ML-r²SCAN+rVV10 predicts that InTe<sub>2</sub> [No. 12] has a B<sub>0</sub> of 27.0 GPa.
ML-r2SCAN gives Co3Bi2Sb6Au8F [P-6m2] a B<sub>0</sub> of 96 GPa.
ML-r2SCAN predicts that Mg28BeZnBi2 [P-42m] has a B<sub>0</sub> of 40.8 GPa.
ML-r2SCAN gives Na<sub>4</sub>Ca<sub>4</sub>Si<sub>2</sub>S<sub>5</sub> [No. 164] a B<sub>0</sub> of 43.5 GPa.